Surrogate-model predictions

A defect pair of Sn replacing In and a vanadium interstitial defect in bixbyite indium(III) oxide [No. 206] was studied in ML-estimated DFT-HSE06 (remark: shallow levels aren't counted), where its transition level above valence band (+3/+2) equals 1.99 eV.